A fitted model's guesses (not simulated directly).

Formula & Space group & System & Functional & Remark & Result \\
\hline
orthorhombic B4Fe4UY & #35 & - & ML-r2SCAN meta-GGA & - & lead of parallel spins over the best other order -23 meV per magnetic atom \\
hexagonal InOTi2 & #194 & - & ML-r2SCAN meta-GGA & - & reflectance (650 nm) 55.6 % \\
monoclinic F7SbSr & #11 & - & ML-r2SCAN meta-GGA & - & distance to the next valence band 0.005 eV \\
Zr3SiO8 & I-42m & (102) surface, from the bulk band edges & ML-HSE06 hybrid DFT & - & electron affinity 2.75 eV \\
Pm-3m Ni3Ge(110) on Im-3m W(110), fit 2 & - & - & ML-r2SCAN+rVV10 & - & shortest distance across 2.39 Å \\
hexagonal AlGe2 & #180 & - & ML-r2SCAN+rVV10 & - & density 4.66 g/cm³ \\
rhombohedral BaO6W2 & #166 & - & ML-r2SCAN+U & - & highest longitudinal phonon frequency at gamma 786 cm-1 \\
Mg3Si2Pt9 & Immm & - & ML-r2SCAN meta-GGA & - & plasmonic quality −ε1/ε2 at 633 nm 0.22 \\
rhombohedral In2MgO12Ti4 & #146 & - & ML-r2SCAN+U & - & elastic constant (C33) 264 GPa \\
hexagonal BC3Co3 & #194 & - & ML-r2SCAN meta-GGA & - & bulk over shear modulus 2.25 \\
Y20Ge3As7P3S7 & P2/m & - & ML-r2SCAN meta-GGA & - & interband ε2 (1.5 eV) 4.89 \\
orthorhombic Ba2Mg3Rh2Ru & #43 & - & ML-r2SCAN meta-GGA & - & interband ε2 (5 eV) 3.58 \\
monoclinic LuO4Ta & #13 & tungsten-for-tantalum substitution (WTa), in the growth that favours it most & ML-r2SCAN with HSE06 band edges & further charges may be stable & formation energy with Fermi level at valence band top (charge +1) -3.28 eV \\
tetragonal As2Fe17Sb8Si3 & #123 & - & ML-r2SCAN meta-GGA & - & longitudinal sound speed 4.30 km/s \\
orthorhombic As5Bi3Mg2Sn10 & #42 & - & ML-r2SCAN meta-GGA & probably metallic, and in good metals electrons carry most of the heat & minimum lattice thermal conductivity 0.385 W/(m K) \\
hexagonal AuBi2Hf6 & #189 & - & ML-r2SCAN meta-GGA & - & lowest plasma frequency 1.50 eV \\